{"formula": "Y₀.₅Bi₀.₅ScO₃/PbSnO₃ heterostructure on SrTiO₃(001)", "xc": "an ML model of a dielectric-dependent hybrid + spin-orbit coupling", "remark": "this method failed a lab check", "conduction band offset Ec(PbSnO₃) − Ec(Y₀.₅Bi₀.₅ScO₃) [eV]": -1.4}
{"formula": "a-Si₂₀.₂Ca₁₁.₉La₉.₁O₄₄.₇N₁₄.₁", "xc": "ML-r2SCAN with HSE06's shift", "remark": "a learned potential made the glass; this method failed a lab check", "predicted Tauc optical gap [eV]": 4.7}
{"formula": "cubic BiRhS", "sg": "P2₁3", "case": "N on the S site", "xc": "ML-DFT-HSE06", "remark": "further charges may be stable", "(+1/0) donor level above the valence band [eV]": 0.3}
{"formula": "InGaAs₂ channel with an Al₂Sr₂O₅ dielectric", "xc": "ML-r2SCAN with hybrid band edges", "remark": "a learned potential made the glass; this method failed a lab check", "conduction band discontinuity (Al₂Sr₂O₅ relative to InGaAs₂) [eV]": 2.7}
{"formula": "ScSn₂ on a BP(001) substrate", "xc": "ML-DFT-r2SCAN", "interface energy [J/m^2]": 0.6}
{"formula": "single-layer SnS₂ supported on AuAl₂(111)", "xc": "ML-r2SCAN+rVV10 with HSE06 band edges", "remark": "this method failed a lab check", "ΦBn [eV]": 0.4}
{"formula": "cubic BaCoIn", "sg": "P2₁3", "case": "neutral In vacancy, In-rich conditions", "xc": "ML-DFT-r2SCAN", "defect formation enthalpy ΔHf [eV]": 1.5}
{"formula": "film of Re(0001) on BeO(112̄0)", "xc": "ML-r2SCAN+rVV10", "remark": "this method failed a lab check", "work of separation [J/m^2]": 0.9}
{"formula": "monoclinic Pr₂Mo₂N₃", "sg": "P2₁/c", "xc": "ML-DFT-r2SCAN", "G [GPa]": 92}
{"formula": "monolayer GaTe on Ga(010)", "xc": "ML-r2SCAN+rVV10 with HSE06 band edges", "remark": "this method failed a lab check", "ΦBn [eV]": 0.7}
{"formula": "TaMoN on a 4H-SiC(0001̄) substrate", "xc": "ML-r2SCAN with HSE06 band edges", "remark": "this method failed a lab check", "ΦBn [eV]": 1.3}
{"formula": "cubic Mg₄ReN₅", "sg": "Pa3̄", "case": "interstitial N", "xc": "ML-r2SCAN with HSE06 band edges", "remark": "further charges may be stable", "(+1/0) donor level above the valence band [eV]": 1.4}
{"formula": "HfGe2 on c-BN(001)", "xc": "ML-DFT-r2SCAN", "interface energy [J/m^2]": 2.5}
{"formula": "film of CuAu(101) on YSi(010)", "xc": "ML-r2SCAN+rVV10", "remark": "this method failed a lab check", "work of separation [J/m^2]": 2.4}
{"formula": "YVO4", "sg": "I41/a", "case": "interstitial H", "xc": "ML-DFT-HSE06", "remark": "further charges may be stable", "(+1/0) donor level above the valence band [eV]": 2.7}
{"formula": "monolayer Bi2Se3 on Pd(111)", "xc": "ML-r2SCAN+rVV10", "work per unit area to rigidly separate the interface [J/m^2]": 1.6}
{"formula": "orthorhombic LaPd₃Ag₂", "sg": "Cmmm", "xc": "ML-DFT-r2SCAN", "predicted Eg [eV]": 0.0}
{"formula": "hexagonal Mg₆PdNb₂", "sg": "P6̄2m", "xc": "ML-DFT-r2SCAN", "predicted Eg [eV]": 0.0}
{"formula": "tetragonal FeAsS₄", "sg": "P4̄2c", "case": "(001) face", "xc": "ML-DFT-r2SCAN", "ionisation energy [eV]": 6.2}
{"formula": "single-layer MoTe₂ supported on ZrSiS", "xc": "ML-r2SCAN+rVV10", "work per unit area to rigidly separate the interface [J/m^2]": 0.3}
{"formula": "amorphous iron-germanium-silicon (12 at.% Fe, 80 at.% Ge and 8 at.% Si)", "xc": "ML-DFT-r2SCAN", "remark": "a learned potential made the glass", "ρ [g/cm³]": 5.5}
{"formula": "trigonal Sr₃ZnSi₂O₈", "sg": "P3̄m1", "xc": "ML-r2SCAN+U", "effective mass of a hole (m*h) [m_e]": 3}
{"formula": "rhombohedral Sr₃Rh₇Zn₂", "sg": "R3̄m", "case": "Rh/Zn site exchange, charge: 0", "xc": "ML-DFT-r2SCAN", "formation energy of a close antisite pair [eV]": 0.6}
{"formula": "Y5Hf3N8", "sg": "R-3m", "case": "Hf and Y on each other's sites, charge: 0", "xc": "ML-DFT-r2SCAN", "formation energy of a close antisite pair [eV]": 0.0}
{"formula": "TmCdCu3GeTe4Se2", "sg": "Pmn21", "case": "Li on Cd's site", "xc": "an ML model of the study of a defect (r2SCAN, against HSE06's band edges)", "remark": "further charges may be stable", "ΔEf of the defect at midgap under optimal growth conditions for its formation [eV]": -0.1}
{"formula": "SbSe", "sg": "P-3m1", "xc": "ML-r2SCAN+rVV10", "B0 [GPa]": 35}
{"formula": "orthorhombic Ir₂Si₃", "sg": "Pca2₁", "xc": "ML-DFT-r2SCAN", "plasma energy [eV]": 3.1}
{"formula": "Sn2SbAs3", "sg": "I4/mmm", "xc": "ML-r2SCAN+rVV10", "predicted Eg [eV]": 0.0}
{"formula": "BiNb/HfO₂", "xc": "ML-DFT-r2SCAN", "remark": "a learned potential made the glass", "unrelaxed Wad [J/m^2]": 0.2}
{"formula": "Pt3Ru on amorphous HfO2", "xc": "ML-DFT-r2SCAN", "remark": "a learned potential made the glass", "unrelaxed Wad [J/m^2]": 1.6}
{"formula": "CaCoGe2O6", "sg": "C2/c", "case": "Ge migration by the vacancy mechanism, charge: 2, path: the easiest", "xc": "ML-HSE06 on a learned potential's paths", "activation barrier for hopping [eV]": 1.3}
{"formula": "cubic AuRhZn₂", "sg": "Fm3̄m", "xc": "ML-DFT-r2SCAN", "B0 [GPa]": 170}